Estimated by a model fitted to DFT

| compound | theory | remark | work of separation [J/m²] |
|---|---|---|---|
| AuSn(101̄0) (P6₃/mmc) on GaSe(0001) (P6̄m2) | ML-predicted r2SCAN+rVV10 | this method failed a lab check: work of separation | 0.29 |